Estimated by a model fitted to DFT

## Fd-3m Ag2MoO4(110) on F-43m BN(110)
ML-r2SCAN+rVV10 results
work of separation W_sep: 1.05 J m-2

## NbTe4(100) (P4/mcc)/NiSi(011) (Pnma) junction
ML-r2SCAN+rVV10 results
work of separation W_sep: 0.88 J m-2

## Ti5Te4(110) (I4/m)/ZrCoBi(110) (F-43m) junction
ML-r2SCAN+rVV10 results
remark: this method failed a lab check: work of separation
work of separation W_sep: 1.32 J m-2

## NbN(10-10) (P-6m2)/KLaS2(10-14) (R-3m) junction
ML-r2SCAN+rVV10 results
remark: this method failed a lab check: work of separation
work of separation W_sep: 0.62 J m-2

## TaN(10-10) (P-6m2)/Ga(111) (Cmce) junction
ML-r2SCAN+rVV10 results
work of separation W_sep: 1.49 J m-2

## P63mc InN(11-20) on Fm-3m CsF(100)
ML-r2SCAN+rVV10 results
work of separation W_sep: 0.83 J m-2

## interface between Hf(0001) and SrMoO4(112)
ML-r2SCAN+rVV10 results
remark: this method failed a lab check: a work of adhesion's change between two substrates
work of separation W_sep: 2.45 J m-2

## HfSiS(001) (P4/nmm)/Fe4N(100) (Pm-3m) junction
ML-r2SCAN+rVV10 results
work of separation W_sep: 2.03 J m-2

## I4/mmm TiH2(101) on Fm-3m Rh(100)
ML-r2SCAN+rVV10 results
work of separation W_sep: 4.35 J m-2

## CoSn2(101) (I4/mcm)/Cs2S3(110) (Cmc21) junction
ML-r2SCAN+rVV10 results
remark: this method failed a lab check: work of separation
work of separation W_sep: 0.39 J m-2

## SrS2(112) (I4/mcm)/ZnGa2O4(110) (Fd-3m) junction
ML-r2SCAN+rVV10 results
work of separation W_sep: 1.22 J m-2

## PtSn2(111) (Fm-3m)/Sr2NI(11-20) (R-3m) junction
ML-r2SCAN+rVV10 results
remark: this method failed a lab check: work of separation
work of separation W_sep: 0.86 J m-2

## ScPd3(111) (Pm-3m)/SiO2(10-10) (P3221) junction
ML-r2SCAN+rVV10 results
remark: this method failed a lab check: work of separation
work of separation W_sep: 2.88 J m-2

## Co2FeSi(100) (Fm-3m)/TaC(100) (Fm-3m) junction
ML-r2SCAN+rVV10 results
work of separation W_sep: 3.59 J m-2

## Pt6Si5(001) (P21/m)/NaYS2(0001) (R-3m) junction
ML-r2SCAN+rVV10 results
remark: this method failed a lab check: work of separation
work of separation W_sep: 0.56 J m-2

## In(101) on Li2SiO3(100) (lithium metasilicate structure)
ML-r2SCAN+rVV10 results
remark: this method failed a lab check: a work of adhesion's change between two substrates
work of separation W_sep: 0.3 J m-2

## Pd(110) (Fm-3m)/Nb3Sn(110) (Pm-3n) junction
ML-r2SCAN+rVV10 results
work of separation W_sep: 5.6 J m-2

## NbAs(101) (I41md)/Ir(110) (Fm-3m) junction
ML-r2SCAN+rVV10 results
work of separation W_sep: 4.27 J m-2

## R-3m PdCoO2(0001) on R-3c InF3(11-20)
ML-r2SCAN+rVV10 results
remark: this method failed a lab check: work of separation
work of separation W_sep: 1.74 J m-2

## Fm-3m AgCl(100) on Pnma PbBi2S4(001)
ML-r2SCAN+rVV10 results
work of separation W_sep: 0.66 J m-2

## CuZn(110) on TiSi-ended Ti5Si3(0001) (Mn5Si3 structure)
ML-r2SCAN+rVV10 results
remark: this method has passed no lab check, and failed one on pairs that react
work of separation W_sep: 2.84 J m-2

## TlInSe2(110) (I4/mcm)/Ga2Se3(010) (Cc) junction
ML-r2SCAN+rVV10 results
work of separation W_sep: 0.89 J m-2

## Ta2AlC(0001) (P63/mmc)/NiAl(111) (Pm-3m) junction
ML-r2SCAN+rVV10 results
work of separation W_sep: 4.73 J m-2

## Nb3B4(001) (Immm)/YB4(001) (P4/mbm) junction
ML-r2SCAN+rVV10 results
work of separation W_sep: 4.98 J m-2